compound & space group & system & method & result \\
\hline
Al$_{4}$BeTiYN$_{7}$ & R$\bar{3}$c & - & ML-HSEsol & estimated electronic band gap E$_{g}$ with SOC included 2.36 eV \\
SnSc$_{2}$O$_{5}$ & P2$_{1}$/c & - & ML-r2SCAN+U & elastic constant C$_{66}$ 83.3 GPa \\
La3YAg4Se2S2O4 & P-1 & - & ML-DFT-r2SCAN & hole–LO-phonon Fröhlich coupling α$_{h}$ 2.14 \\
Sn$_{3}$Ag$_{6}$Cd$_{11}$Se$_{6}$S$_{14}$ & P$\bar{1}$ & - & ML-r2SCAN + SOC & valence-band spin-splitting coefficient α 0.0008 eV Å \\
WIn$_{2}$O$_{6}$ & P$\bar{3}$1m & at 300 K & ML-r2SCAN+U & median phonon group velocity (heat-carrying modes) 2.89 km s⁻¹ \\
Fe$_{5}$MnBi$_{3}$BaK$_{2}$O$_{15}$ & Pmmn & - & ML-DFT-r2SCAN & elastic modulus 118 GPa \\
C$_{6}$H$_{10}$INO$_{2}$ & P$\bar{1}$ & - & ML-r2SCAN + SOC & spin splitting of the conduction band 0.0 meV \\
NbGaCoS$_{5}$ & P$\bar{3}$m1 & - & ML-r2SCAN+rVV10 & elastic constant C$_{33}$ 50 GPa \\
Zn$_{4}$CaSr$_{3}$ & P4/mmm & - & ML-DFT-r2SCAN & R(550 nm) 59.9 % \\
C$_{16}$H$_{18}$N$_{2}$ & P$\bar{1}$ & - & ML-r2SCAN + SOC & spin-splitting strength α in the conduction band 0.0000 eV Å \\
Al$_{8}$Ni$_{6}$MgTb$_{2}$Si & P1 & - & ML-DFT-r2SCAN & elastic constant C$_{11}$ 215 GPa \\
Cs3Ca2PaS6 & C2/m & - & ML-r2SCAN+rVV10 & formation energy with SOC -2.02 eV per atom \\